Machine-learning estimates, not calculations

With estimated r2SCAN+rVV10, we obtain for Fm-3m Th(100) on Fm-3m Co2MnGa(100) a work of separation per unit area of 3.78 J m⁻².

Calculations on P21/m Ir4Si5(001) on I4/mmm Pt2Si(101) with estimated r2SCAN+rVV10 yield a work of separation per unit area of 3.21 J m⁻².

Calculations on the Nb2GaC(0001)/YIr2(110) interface with estimated r2SCAN+rVV10 yield a work of separation per unit area of 5.3 J m⁻².

Calculations on the Ba2CaWO6(101)/SrY2O4(100) interface with estimated r2SCAN+rVV10 yield a work of separation per unit area of 1.16 J m⁻².

With estimated r2SCAN+rVV10, we obtain for the Ir(001)/V-terminated V3Si(111) (A15 type) interface (remark: this method has passed no lab check, and failed one on pairs that react) an interface separation energy of 6.09 J m⁻².

With estimated r2SCAN+rVV10, we obtain for P4/nmm ZrSiSe(001) on Fd-3m LaNi2(110) a work of separation per unit area of 1.43 J m⁻².

With estimated r2SCAN+rVV10, we obtain for P6/mmm YSi2(10-10) on Fm-3m Al(110) a work of separation per unit area of 1.75 J m⁻².

Calculations on P63/mmc V2AlC(0001) on R-3m KLaS2(10-11) with estimated r2SCAN+rVV10 (remark: this method failed a lab check: work of separation) yield a work of separation per unit area of 1.71 J m⁻².

With estimated r2SCAN+rVV10, we obtain for I4/mmm Th2N2Te(101) on I-42d AgInS2(110) a work of separation per unit area of 0.94 J m⁻².

With estimated r2SCAN+rVV10, we obtain for the CaAg(111)/CuRhO2(10-11) interface (remark: this method failed a lab check: work of separation) a work of separation per unit area of 3.13 J m⁻².

Calculations on P42/mnm RuO2(100) on Cmmm Ta5B6(010) with estimated r2SCAN+rVV10 yield a work of separation per unit area of 3.66 J m⁻².

Calculations on Fm-3m KBr(100) on I-43d Sc4C3(100) with estimated r2SCAN+rVV10 yield a work of separation per unit area of 0.59 J m⁻².